Task: estimate the ML-r²SCAN result for amorphous Al66Sb27Y7 oxide (remark: a learned potential made the glass).
Answer: form. energy -2.8 eV/atom

Task: estimate the ML-r²SCAN result for K4La3LuMn4S12 (#3).
Answer: effective hole mass 7 m_0

Task: estimate the ML-r²SCAN result for HfMoO5 (#129).
Answer: clamped-ion dielectric permittivity ε(∞) 3.8

Q: What does ML-r²SCAN give for Hf2Ti2CuMoRh2 (#160)?
A: The unscreened plasma frequency is 3.3 eV.

Q: What does ML-PBEsol give for CrOs2 (#191)?
A: The modulus of rigidity is 200 GPa.

Task: estimate the ML-r²SCAN result for HfO2-Sc2O3 glass (29 mol% Sc2O3, balance HfO2) (remark: a learned potential made the glass).
Answer: static dielectric constant 20

Q: What does ML-HSE06 give for the H interstitial (H_i) in CuHg2InS4 (#31) (remark: further charges may be stable)?
A: The charge-state transition level (0/1+) referenced to the VBM is 0.7 eV.

Q: What does ML-r2SCAN with HSE06 band edges give for C on the O site (C_O) in Sr3InRhO6 (#167) (at the defect's most favorable μ limit) (remark: further charges may be stable)?
A: The E_form (EF at midgap) is 6.8 eV.

Q: What does ML-r2SCAN with HSE06 band edges give for NiAl on β-Ga2O3(001) (remark: this method failed a lab check)?
A: The barrier height ΦBn is 0.1 eV.

Q: What does ML-r2SCAN+rVV10 with HSE06 band edges give for a tetragonal Ba2HfS4(110)/scheelite-type ZrGeO4(112) heterostructure?
A: The valence-band edge of Ba2HfS4 above that of ZrGeO4 is 2.2 eV.

Task: estimate the ML-r2SCAN with HSE06 band edges result for Cr3Si on GaN(000-1) (remark: this method failed a lab check).
Answer: barrier height ΦBn 0.6 eV

Q: What does ML-r2SCAN+rVV10 give for fcc Pd(111) on top of trigonal Ag2F(10-10) (remark: this method failed a lab check)?
A: The ideal work of separation (W_sep) is 1.9 J/m2.